compound  symmetry  theory  real part of the dielectric constant at a wavelength of 633 nm
Ba1 Mg5 Zn2  Immm, no. 71  ML-r2SCAN  -14.8